Approximate values: calculated results with some random noise added.

The approximate r2SCAN+rVV10 with HSE06 band edges data give the VBO (PdS2 relative to PtSTe) for 1L-PtSTe/1L-PdS2 (remark: this method failed a lab check: barrier for holes) as about -1.47 eV.
Modelling 1L-MoSeS/1L-WTeS (remark: this method failed a lab check: barrier for holes) with approximate r2SCAN+rVV10 with HSE06 band edges, one finds that the VBO (WTeS relative to MoSeS) is 0.5 eV.
Question: For 1L-GeI2/1L-HfSe3 (remark: this method failed a lab check: barrier for holes), what is the VBO (HfSe3 relative to GeI2) in approximate r2SCAN+rVV10 with HSE06 band edges? Answer: 0.8 eV.
Method: approximate r2SCAN+rVV10 with HSE06 band edges; property: VBO (MoS2 relative to Ca(OH)2); structure: Ca(OH)2 on MoS2 (remark: this method failed a lab check: barrier for holes); value: -0.09 eV.
The value we adopt for the approximate r2SCAN+rVV10 with HSE06 band edges VBO (ZrS2 relative to WTe2) of WTe2 on ZrS2 (remark: unreliable, as it has next to no gap; this method failed a lab check: barrier for holes) is about -1.83 eV.
With approximate r2SCAN+rVV10 with HSE06 band edges, the VBO (MoSeS relative to SnSe) for SnSe on MoSeS (remark: this method failed a lab check: barrier for holes) is -0.9 eV.
We report the approximate r2SCAN+rVV10 with HSE06 band edges VBO (Sb2Te2Se relative to SnSe2) for 1L-SnSe2/1L-Sb2Te2Se (remark: unreliable, as it has next to no gap; this method failed a lab check: barrier for holes) as 0.87 eV.
For reference, the approximate r2SCAN+rVV10 with HSE06 band edges VBO (MoTe2 relative to In2Se3-oct) for In2Se3-oct on MoTe2 (remark: unreliable, as it has next to no gap; this method failed a lab check: barrier for holes) is 1.33 eV.
Density functional theory with approximate r2SCAN+rVV10 with HSE06 band edges puts the VBO (MoSe2 relative to SnSe2) for 1L-SnSe2/1L-MoSe2 (remark: this method failed a lab check: barrier for holes) at about 0.74 eV.
Result for 1L-W0.5Mo0.5S2/1L-WSi2N4 (remark: this method failed a lab check: barrier for holes), approximate r2SCAN+rVV10 with HSE06 band edges level, VBO (WSi2N4 relative to Mo0.5W0.5S2): 0.33 eV.
Going by approximate r2SCAN+rVV10 with HSE06 band edges, the VBO (BiTeCl relative to HfS2) for 1L-HfS2/1L-BiTeCl (remark: this method failed a lab check: barrier for holes) should be -0.02 eV.
As for 1L-HfS3/1L-MoSi2N4 (remark: this method failed a lab check: barrier for holes), the VBO (MoSi2N4 relative to HfS3) with approximate r2SCAN+rVV10 with HSE06 band edges comes out at 0.12 eV.
